{"compound": "MgOs₃Y₂", "space_group": "C2/m, no. 12", "system": "(101) facet", "method": "ML-r²SCAN", "γ_surf [J/m2]": 1.55}
{"compound": "Bi₆SrY₅", "space_group": "C2/m, no. 12", "method": "ML-r2SCAN+rVV10", "bulk modulus B [GPa]": 54}
{"compound": "BaNb₆P", "space_group": "Pm3̄, no. 200", "method": "ML-r²SCAN", "shear modulus of elasticity [GPa]": 47.7}
{"compound": "Si2S", "space_group": "Cmcm", "method": "ML-HSE", "mh [m_e]": 0.313}
{"compound": "Ba₂Ge", "space_group": "Pnma, no. 62", "system": "La-on-Ba substitution", "method": "ML-HSE", "remark": "further charges may be stable", "(+/0) level relative to the valence band maximum [eV]": 0.31}
{"compound": "AsFO", "space_group": "P2₁/m, no. 11", "system": "O antisite on the F site", "method": "ML-r2SCAN+rVV10 with HSE06 band edges", "remark": "further charges may be stable", "acceptor ionization energy (0/-) [eV]": 1.62}
{"compound": "ScAg in contact with In₂AsP(001)", "method": "ML-r²SCAN", "interfacial energy [J/m2]": -1.15}
{"compound": "Mn₂O₉W₂", "space_group": "Pmmn, no. 59", "method": "ML-r²SCAN", "shear modulus of elasticity [GPa]": 61}
{"compound": "amorphous silicon tantalum oxide (Si₀.₈Ta₀.₂O₂.₁)", "method": "ML-r2SCAN+rVV10", "remark": "a learned potential made the glass", "density [g/cm³]": 3.31}
{"compound": "Al4Zn3SbTe3Se10", "space_group": "P-1", "system": "neutral Sb vacancy, Sb-rich", "method": "ML-r²SCAN", "E_form [eV]": 1.53}
{"compound": "Ga₀.₈Sn₀.₂O₁.₄ in contact with Ge", "method": "ML-r2SCAN with hybrid band edges", "remark": "a learned potential made the glass; this method failed a lab check", "barrier height for electrons going from Ge to Ga₀.₈Sn₀.₂O₁.₄ [eV]": -0.09}
{"compound": "RaGeSe2", "space_group": "R-3m", "method": "ML-r2SCAN+rVV10, quasi-harmonic to first order", "r2SCAN-calculated average linear thermal expansivity at T = 300 K [×10⁻⁶ K⁻¹]": 24.4}
{"compound": "Li2HgMnBr6", "space_group": "Fm-3m", "method": "ML-r2SCAN+U+rVV10", "mh [m_e]": 1.27}
{"compound": "K4IrAgP9", "space_group": "Fmm2", "method": "ML-r2SCAN+rVV10", "E_f [eV per atom]": -0.40}
{"compound": "bilayer of Pd₂SbTe₂", "method": "ML-r2SCAN+rVV10", "remark": "this method failed a lab check", "interfacial work of separation [J/m2]": 0.591}
{"compound": "W(110)–corundum-structured In₂O₃(011̄2) interface", "method": "ML-r2SCAN+rVV10", "remark": "this method failed a lab check", "ideal work of separation (W_sep) [J/m2]": 2.94}